Surrogate-model predictions

HfZrO₄ in Pc, C_O-Na_Hf pair, ordered alloy structure by ML-HSE → binding energy (positive if they attract) (C_O(+4) + Na_Hf(-3) → C_O–Na_Hf(+1)) 3.25 eV
zinc-blende BAs in F-43m, Crᵢ diffusion, q=+1 by ML-r²SCAN → migration barrier 2.04 eV
MgO in Fm-3m, Li_Mg-Se_O pair by ML-predicted HSE → binding energy (positive if they attract) (between neutral defects) 1.86 eV
monoclinic HfO₂ in P2₁/c, N_O-V_O pair by estimated HSE (remark: shallow levels aren't counted) → transition level above valence band (+6/+4) 0.9 eV
monoclinic ZrO2 in P21/c, Ga on Zr's site next to interstitial Co by ML-estimated HSE (remark: shallow levels aren't counted) → transition level below conduction band (+3/+2) 5.01 eV
hexagonal GeO₂, Hf_Ge-In_Ge pair by ML-HSE → binding energy (positive if they attract) (Fermi level at the host's own trapped hole's level) 0.25 eV
wurtzite GaN in P6₃mc, N_Ga-Coᵢ pair by ML-predicted HSE → binding energy (positive if they attract) (Fermi level at mid-gap) 1.96 eV
Al2O3 in C2/m, C migration by the interstitial mechanism, θ-phase, charge 0 by estimated HSE → migration barrier 1.34 eV